CaO2H2 in Pnma, (0 1 0) facet, from the bulk band edges
functional: ML-r²SCAN
IP: 5.7 eV

YB3O6 in Pbcn, (001) surface, from the bulk band edges
functional: ML-HSE06
IP: 8.2 eV

NiZn2O3 in Cc, (010) surface, from the bulk band edges
functional: ML-HSE06
IP: 6.5 eV

Rb3RhBr6 in C2/m, (100) surface, from the bulk band edges
functional: ML-HSE06
IP: 5.9 eV

RaPt2S4 in P21/m, (101) surface, from the bulk band edges
functional: ML-HSE06
IP: 5.2 eV

Lu2O2S in P63/mmc, (0001) surface, from the bulk band edges
functional: ML-r²SCAN
IP: 5.5 eV

Mn9P8O32 in P-1, (1 2 2) facet, from the bulk band edges
functional: ML-r²SCAN+U+rVV10
IP: 6.6 eV

ScWN3 in C2/c, (20-1) surface, from the bulk band edges
functional: ML-r²SCAN
IP: 6.1 eV

ZnCa2O3 in P-1, (0 0 1) facet, from the bulk band edges
functional: ML-HSE06
IP: 5.8 eV

Na2HfB2O6 in R-3, (2-1-16) facet, from the bulk band edges
functional: ML-r²SCAN
IP: 6.5 eV

ordered Al0.5In0.5Te0.5Se0.5 in P-6m2, (10-11) facet, from the bulk band edges
functional: ML-r²SCAN+rVV10
IP: 4.9 eV

HfAg2Te3 in C2/m, (1 0 0) facet, from the bulk band edges
functional: ML-r²SCAN+rVV10
IP: 4.8 eV

LaZnO2 in P21/c, (010) surface, from the bulk band edges
functional: ML-r²SCAN
IP: 3.5 eV

CaFeF4 in Cmc21, (110) surface, from the bulk band edges
functional: ML-HSE06
IP: 5.2 eV

C12H12N6O4 in P-1, (1 -1 0) facet, from the bulk band edges
functional: ML-r²SCAN
IP: 6.0 eV

zinc-blende MgTe, (1 0 0) facet, from the bulk band edges
functional: ML-HSE06
IP: 7.2 eV

YF3 in Pmmn, (0 1 0) facet, from the bulk band edges
functional: ML-HSE06
IP: 10.5 eV

V2CaO6 in Pbcn, (1 1 0) facet, from the bulk band edges
functional: ML-HSE06
IP: 9.1 eV

GaAuCaO4 in C2/c, (2 0 -1) facet, from the bulk band edges
functional: ML-r²SCAN
IP: 5.5 eV

Cr3Ta9Ca4O16 in Pnma, (2 1 0) facet, from the bulk band edges
functional: ML-r²SCAN
IP: 3.6 eV

Fe(SO3)F in P1, (111) surface, from the bulk band edges
functional: ML-HSE06
IP: 8.0 eV

PtYAsO6 in P312, (11-22) facet, from the bulk band edges
functional: ML-r²SCAN
IP: 6.8 eV

TlSeO2F in P2_1/m, (1 1 0) facet, from the bulk band edges
functional: ML-HSE06
IP: 6.6 eV

GaIn11As10P2 in P-43m, (1 0 0) facet, from the bulk band edges
functional: ML-HSE06
IP: 5.0 eV

BaOHI in Pnma, (1 0 0) facet, from the bulk band edges
functional: ML-HSE06
IP: 6.5 eV

InCsS2 in R-3m, (0001) facet, from the bulk band edges
functional: ML-r²SCAN+rVV10
IP: 2.2 eV

WCrCoO6 in P4_2nm, (1 0 0) facet, from the bulk band edges
functional: ML-r²SCAN+U
IP: 7.5 eV

Cd(BF4)F in C2/c, (001) surface, from the bulk band edges
functional: ML-r²SCAN+U
IP: 10.0 eV

Rb4Al2O5 in C2/c, (31-4) surface, from the bulk band edges
functional: ML-r²SCAN+U
IP: 3.4 eV

KRuO4 in I41/a, (112) surface, from the bulk band edges
functional: ML-r²SCAN
IP: 5.7 eV

CuRaO2 in Cmcm, (1 9 0) facet, from the bulk band edges
functional: ML-HSE06
IP: 4.4 eV

Dy2B2S5 in P6_3/mmc, (0001) facet, from the bulk band edges
functional: ML-HSE06
remark: 4f levels left out
IP: 6.4 eV